Estimates for ideal, clean interfaces

hexagonal LaSeF (10-12)/rhombohedral Sb2Te3 (0001) | estimated r²SCAN+rVV10 | work of separation 0.4 J/m²